Output of a DFT surrogate for possibly hypothetical materials (not first-principles results):

We ran ML-r2SCAN with HSE06 band edges on GaAs(110) covered by AuIn2 (remark: this method failed a lab check) and found that its electron barrier is 0.81 eV.

When 4H-SiC(0001) covered by YIr is calculated with ML-r2SCAN with HSE06 band edges (remark: this method failed a lab check), the electron barrier is 1.34 eV.

When c-BN(001) covered by Mo2N is calculated with ML-r2SCAN with HSE06 band edges (remark: this method failed a lab check), the electron barrier is 3.86 eV.

When Ge(110) covered by Ca5Si3 is calculated with ML-r2SCAN with HSE06 band edges (remark: this method failed a lab check), the electron barrier is 0.63 eV.

We ran ML-r2SCAN with HSE06 band edges on GaN(0001) covered by TaB (remark: this method failed a lab check) and found that its electron barrier is 0.95 eV.

We ran ML-r2SCAN with HSE06 band edges on HfH2 on 6H-SiC(000-1) (remark: this method failed a lab check) and found that its electron barrier is 1.45 eV.

When N-terminated diamond(001) covered by Na is calculated with ML-r2SCAN with HSE06 band edges (remark: this method failed a lab check), the electron barrier is 3.14 eV.

When β-Ga2O3(100) covered by Ca5Au2 is calculated with ML-r2SCAN with HSE06 band edges (remark: this method failed a lab check), the electron barrier is 0.09 eV.

We ran ML-r2SCAN with HSE06 band edges on Si(111) covered by TiN (remark: this method failed a lab check) and found that its electron barrier is 0.50 eV.

We ran ML-r2SCAN with HSE06 band edges on Si(111) covered by VIr (remark: this method failed a lab check) and found that its electron barrier is 0.61 eV.

We ran ML-r2SCAN with HSE06 band edges on 3C-SiC(110) covered by YPb2 (remark: this method failed a lab check) and found that its electron barrier is 0.67 eV.

We ran ML-r2SCAN with HSE06 band edges on Si(001) covered by HfSn, with Sr segregation (remark: this method failed a lab check) and found that its electron barrier is 0.21 eV.